Neural-network predictions (not simulated directly)

| Crystal | Functional | Remark | Formation energy [eV/atom] |
|---|---|---|---|
| glassy Si-Al-Mg-O (cation ratio Si:Al:Mg = 40:39:21) | ML-r²SCAN | a learned potential made the glass | -3.00 |